Within ML-r2SCAN+D3, a-Ge₁₄Ga₄Si₄Se₇₈ (remark: a learned potential made the glass) is found to have an estimated energy gap excluding band tails of 1.68 eV.